Machine-learning estimates, not calculations

hexagonal HfB₂(0001) on top of hexagonal Ti₂GaN(0001) by ML-r2SCAN+rVV10 → separation work 8.8 J/m^2
monoclinic TaTe₂(201̄) on top of trigonal Hf₂N₂S(0001) by ML-r2SCAN+rVV10 (remark: this method failed a lab check: work of separation) → separation work 0.6 J/m^2
tetragonal ZnAl₂Te₄(100) on top of cubic AgBr(100) by ML-r2SCAN+rVV10 → separation work 0.3 J/m^2
cubic Au(110) on top of rhombohedral SrNiF₆(112̄0) by ML-r2SCAN+rVV10 (remark: this method failed a lab check: work of separation) → separation work 1.2 J/m^2
Fm-3m NiO(100) on Pnma CuSbS2(100) by ML-r2SCAN+rVV10 → separation work 0.7 J/m^2
Pm-3m MgAu(100) on Fm-3m HfC(100) by ML-r2SCAN+rVV10 → separation work 2.8 J/m^2
Fd-3m YIr2(100) on Fm-3m ZrO2(110) by ML-r2SCAN+rVV10 (remark: this method failed a lab check: work of separation) → separation work 2.2 J/m^2
Pm-3m LuMg(100) on Pm-3n Mo3Si(100) by ML-r2SCAN+rVV10 → separation work 3.4 J/m^2
tetragonal GeO₂(110) on top of cubic Li₂Se(110) by ML-r2SCAN+rVV10 → separation work 1.4 J/m^2
Pnma Ru2Si(100) on Im-3m Mo(110) by ML-r2SCAN+rVV10 → separation work 5.1 J/m^2
cubic LaSe(100) on top of cubic Fe₃Al(100) by ML-r2SCAN+rVV10 → separation work 1.8 J/m^2
Fm-3m Pt(100) on Fm-3m LiI(100) by ML-r2SCAN+rVV10 (remark: this method failed a lab check: work of separation) → separation work 1.1 J/m^2